Estimates for ideal, clean interfaces

Pd3Sn(100) [Pm-3m]/CoGe2(111) [Cmce] junction
functional: ML-estimated r²SCAN+rVV10
ideal work of separation: 3.5 J/m2

VFeSb(110) [F-43m]/CaCd2Sb2(0001) [P-3m1] junction
functional: ML-estimated r²SCAN+rVV10
ideal work of separation: 1.56 J/m2

Mg(10-10) [P63/mmc]/Sc2O2S(0001) [P63/mmc] junction
functional: ML-estimated r²SCAN+rVV10
remark: this method failed a lab check: work of separation
ideal work of separation: 0.72 J/m2

Fm-3m Rh(110) on P-3m1 SiTe2(01-11)
functional: ML-estimated r²SCAN+rVV10
ideal work of separation: 3.32 J/m2

C49-type HfSi2(101)–CoAl(110) interface
functional: ML-estimated r²SCAN+rVV10
remark: this method has passed no lab check, and failed one on pairs that react
ideal work of separation: 3.18 J/m2

FeNi(001) [P4/mmm]/Mo5Si3(100) [I4/mcm] junction
functional: ML-estimated r²SCAN+rVV10
ideal work of separation: 5.08 J/m2

Co2MnSn(110) [Fm-3m]/Zr5Te6(10-11) [P-3m1] junction
functional: ML-estimated r²SCAN+rVV10
ideal work of separation: 1.58 J/m2

Cmcm ZrSi2(001) on P63/mmc Sm(0001)
functional: ML-estimated r²SCAN+rVV10
ideal work of separation: 2.77 J/m2

RbTmO2(0001) [R-3m]/InSe(0001) [R3m] junction
functional: ML-estimated r²SCAN+rVV10
ideal work of separation: 0.28 J/m2

Sn(110) [I41/amd]/Ag2F(01-11) [P-3m1] junction
functional: ML-estimated r²SCAN+rVV10
ideal work of separation: 1.33 J/m2

TaN(110) (rock salt type)–Sc(0001) interface
functional: ML-estimated r²SCAN+rVV10
remark: this method has passed no lab check, and failed one on pairs that react
ideal work of separation: 4.18 J/m2

C2/m TaSb2(001) on Fm-3m Pb(111)
functional: ML-estimated r²SCAN+rVV10
ideal work of separation: 1.66 J/m2